{"formula": "two-layer PdCl2 slab", "xc": "ML-r2SCAN+rVV10", "remark": "this method failed a lab check", "W_sep [J/m2]": 0.258}
{"formula": "two-layer V2NiSe6 slab", "xc": "ML-r2SCAN+rVV10", "remark": "this method failed a lab check", "W_sep [J/m2]": 0.365}
{"formula": "two-layer MnSeO3 slab", "xc": "ML-r2SCAN+rVV10", "remark": "this method failed a lab check", "W_sep [J/m2]": 0.374}
{"formula": "two-layer AsCs2 slab", "xc": "ML-r2SCAN+rVV10", "remark": "this method failed a lab check", "W_sep [J/m2]": 0.298}
{"formula": "two-layer Nb2SiTe4 slab", "xc": "ML-r2SCAN+rVV10", "remark": "this method failed a lab check", "W_sep [J/m2]": 0.327}
{"formula": "two-layer Nb2CuS4 slab", "xc": "ML-r2SCAN+rVV10", "remark": "this method failed a lab check", "W_sep [J/m2]": 0.404}
{"formula": "two-layer Nb3RhSe8 slab", "xc": "ML-r2SCAN+rVV10", "remark": "this method failed a lab check", "W_sep [J/m2]": 0.356}
{"formula": "two-layer ScAgP2Se6 slab", "xc": "ML-r2SCAN+rVV10", "remark": "this method failed a lab check", "W_sep [J/m2]": 0.253}
{"formula": "two-layer PdBr2 slab", "xc": "ML-r2SCAN+rVV10", "remark": "this method failed a lab check", "W_sep [J/m2]": 0.262}
{"formula": "bilayer TaPd2Se2", "xc": "ML-r2SCAN+rVV10", "remark": "this method failed a lab check", "W_sep [J/m2]": 0.383}
{"formula": "two-layer MnSbSe2F slab", "xc": "ML-r2SCAN+rVV10", "remark": "this method failed a lab check", "W_sep [J/m2]": 0.351}
{"formula": "two-layer LaS3 slab", "xc": "ML-r2SCAN+rVV10", "remark": "this method failed a lab check", "W_sep [J/m2]": 0.303}
{"formula": "two-layer Ta2S slab", "xc": "ML-r2SCAN+rVV10", "remark": "this method failed a lab check", "W_sep [J/m2]": 0.622}
{"formula": "two-layer Nb3AuS8 slab", "xc": "ML-r2SCAN+rVV10", "remark": "this method failed a lab check", "W_sep [J/m2]": 0.338}
{"formula": "two-layer CsHg5Cl11 slab", "xc": "ML-r2SCAN+rVV10", "remark": "this method failed a lab check", "W_sep [J/m2]": 0.375}
{"formula": "two-layer AsSiS slab", "xc": "ML-r2SCAN+rVV10", "remark": "this method failed a lab check", "W_sep [J/m2]": 0.259}